Properties predicted by machine learning for materials that may not exist (not simulated directly).

Compound & Functional & Remark & Work of adhesion (W_ad) [J m-2] \\
\hline
bilayer Sr2CuO2Cl2 & ML-r²SCAN+rVV10 & this method failed a lab check & 0.332 \\